# A fitted model's guesses for real and hypothetical materials

With ML-DFT-HSE06, we obtain for H3BN2 (P42/mnm) a birefringence magnitude of 0.086.
With ML-r2SCAN0, of the electrons alone, at long wavelengths, we obtain for SrBeSiO4 (P4_122, no. 91) a birefringence magnitude of 0.006.
Calculations on Ba2RaTa6O18 (P21/c) with ML-r2SCAN, of the electrons alone, at long wavelengths yield a birefringence magnitude of 0.080.
With ML-r2SCANh, of the electrons alone, at long wavelengths, we obtain for CdNiIn4Si2N8 (P-4, no. 81) a birefringence magnitude of 0.045.